Estimated by a model fitted to DFT

Calculations on the nearest-neighbour configuration of the La-on-Hf substitution and B at a site normally held by Hf in monoclinic HfO2 with ML-HSE06 yield a defect-pair binding energy for B_Hf(-1) + La_Hf(-1) → B_Hf–La_Hf(-2) of 0.7 eV.

Calculations on substitutional Nb on the Al site in the first coordination shell of the La_Al substitutional defect in α-Al2O3 with ML-estimated HSE06 yield a binding energy (positive if they attract) (Fermi level at the conduction band's bottom) of 0.73 eV.

With surrogate HSE06, we obtain for the Se_Si-F_i complex in silicon a binding energy in the neutral charge state of 1.52 eV.

Calculations on Re on the Ga site next to an O_i interstitial in wurtzite GaN with ML-predicted HSE06 yield a binding energy (positive if they attract) (Re_Ga(+3) + O_i(0) → Re_Ga–O_i(+3)) of 0.25 eV.

Calculations on B on the Ge sublattice as a nearest neighbour of an interstitial F atom in Ge-I with ML-predicted HSE06 yield a pair binding energy for a Fermi level at the conduction band's bottom of -0.2 eV.

With ML-HSE06, we obtain for Ag substituting for C next to a F atom at an interstitial site in 4H-SiC [P63mc] an equilibrium binding energy at the conduction band's bottom of -0.48 eV.

With ML-predicted HSE, we obtain for Re incorporated on the Zn sublattice neighboring vanadium at an interstitial site in wurtzite zinc monoxide a binding energy Eb (positive if bound) for (Re_Zn–vanadium_i)^+4 from Re_Zn^+2 + vanadium_i^+2 of -1.38 eV.

Calculations on a complex of substitutional Sb on the In site and Li occupying one Zn site at nearest-neighbour separation in InGaZnO4 [P2/m] (an ordered alloy) with ML-HSE06 yield a binding energy (positive if they attract) (Li_Zn(-1) + Sb_In(+2) → Li_Zn–Sb_In(+1)) of 0.7 eV.

Calculations on As substituting for Al next to Fe replacing an Al atom in zinc-blende AlAs with ML-predicted HSE06 yield a fixed-charge binding energy (q = -1) of 0.21 eV.

Calculations on a Cr interstitial beside an O atom occupying a Si site in α-quartz SiO2 with ML-predicted HSE06 yield an energy released by the reaction O_Si(-1) + Cr_i(0) → O_Si–Cr_i(-1) of 5.23 eV.

Calculations on a complex of copper substituting for molybdenum and a sulfur vacancy in 2H-MoS2 [P63/mmc] with surrogate HSE06 yield a binding energy (positive if they attract) (Cu_Mo(-2) + v_S(-1) → Cu_Mo–v_S(-3)) of 0.67 eV.

With ML-HSE06, we obtain for one O atom in an interstitial position next to the Mg-on-Zr substitution in Hf0.5Zr0.5O2 in hafnia's polar orthorhombic form, with Hf and Zr in alternate (001) planes a fixed-charge binding energy (q = 0) of 1.61 eV.

With surrogate HSE06, we obtain for a missing magnesium atom beside zinc substituting for magnesium in rock-salt MgO an energy lowering upon pairing, Zn_Mg(0) + v_Mg(-1) → Zn_Mg–v_Mg(-1) of 0.86 eV.

Calculations on Cd in place of one Ga atom next to interstitial Ni in β-Ga2O3 [C2/m] with surrogate HSE06 yield a binding energy (positive if they attract) (Cd_Ga(-1) + Ni_i(0) → Cd_Ga–Ni_i(-1)) of 0.35 eV.

Calculations on the Si_O-Cl_i pair in anatase TiO2 with surrogate HSE06 yield a binding energy of the complex formed via Si_O(-1) + Cl_i(0) → Si_O–Cl_i(-1) of 0.76 eV.

With surrogate HSE06, we obtain for the nearest-neighbour pair of Cd on the Si sublattice and the Ti_Si substitutional defect in beta-Si3N4 an energy lowering upon pairing, Cd_Si(-2) + Ti_Si(0) → Cd_Si–Ti_Si(-2) of 0.26 eV.